Estimates, from a fitted model

For each compound: ML-estimated band gap [electronvolts]; ML-estimated enthalpy of formation [eV per atom]
As4 Nb3 Nd3 O22, 3.75 -2.59
Dy4 Ge1 O8, 5.06 -3.51
As1 Cd3 I1 Se4, 2.14 -0.49
KLu7Se11, 1.92 -1.99
B2 Cl8 O4 Os1 S1, 2.09 -1.15
Rb3Ta2AsSe11, 1.53 -0.80
LiNb0.42Ta0.58O3, 4.05 -2.88
TiH2C1.6N0.4O6, 3.50 -1.71